Predictions of a model fitted to DFT for real and hypothetical materials

ML-r²SCAN+rVV10 predicts that the Ni–V antisite pair in VNiTe [P-3m1, No. 164] (charge: 0) has a formation energy of a pair of neighbouring anti-site defects of 1.61 eV.

ML-r²SCAN+rVV10 predicts that the Ge–Ti antisite pair in TiGeSe4 [Cmc2_1, No. 36] (charge: 0) has a formation energy of a pair of neighbouring anti-site defects of 1.02 eV.

ML-r²SCAN gives the Y–Sn antisite pair in SnY3 [Pm-3m, No. 221] (charge: 0) a formation energy of a pair of neighbouring anti-site defects of 2.22 eV.

ML-r²SCAN+U predicts that the Ir–Te antisite pair in IrAgTeO6 [P-31c, No. 163] (charge: 0) has a formation energy of a pair of neighbouring anti-site defects of 0.75 eV.

ML-r²SCAN+U gives the Ca–Mn antisite pair in CaMnW2O6 [P-1, No. 2] (charge: 0) a formation energy of a pair of neighbouring anti-site defects of 0.41 eV.

ML-r²SCAN gives the Cu–V antisite pair in copper pyrovanadate [Fdd2, No. 43] (charge: 0) a formation energy of a pair of neighbouring anti-site defects of 2.51 eV.

ML-r²SCAN predicts that Li and Sr on each other's sites in LiSr3IrO6 [C2/c] (charge: 0) has a formation energy of a pair of neighbouring anti-site defects of 1.83 eV.

ML-r²SCAN predicts that Zn and Pb on each other's sites in DyZnPb [P63mc] (charge: 0) has a formation energy of a pair of neighbouring anti-site defects of 0.99 eV.

ML-r²SCAN predicts that Sc and Hf on each other's sites in Ba5ScHf4O15 [Cm] (charge: 0) has a formation energy of a pair of neighbouring anti-site defects of -0.18 eV.

ML-r²SCAN predicts that the O–Bi antisite pair in BiAg3Li3SbO8 [P-1, No. 2] (charge: 0) has a formation energy of a pair of neighbouring anti-site defects of 6.40 eV.

ML-r²SCAN predicts that the Mg–Zn antisite pair in ZnMgSrF6 [P-31c, No. 163] (charge: 0) has a formation energy of a pair of neighbouring anti-site defects of -0.14 eV.

ML-r²SCAN gives the Al–Ru antisite pair in RuCdAl2ClO4F3 [I4/m, No. 87] (charge: 0) a formation energy of a pair of neighbouring anti-site defects of 1.59 eV.

ML-r²SCAN gives the Sb–Se antisite pair in BiSbSe3 [Pnma, No. 62] (charge: 0) a formation energy of a pair of neighbouring anti-site defects of 2.07 eV.

ML-r²SCAN predicts that the B–Mn antisite pair in Mn3ZrB4 [P6_3/m, No. 176] (charge: 0) has a formation energy of a pair of neighbouring anti-site defects of 3.99 eV.

ML-r²SCAN gives the W–V antisite pair in Cr5WV4 [P4/mmm, No. 123] (charge: 0) a formation energy of a pair of neighbouring anti-site defects of -0.10 eV.

ML-r²SCAN gives the Cd–Mg antisite pair in ordered Cd0.25Mg0.75Se [P-43m, No. 215] (charge: 0) a formation energy of a pair of neighbouring anti-site defects of 0.00 eV.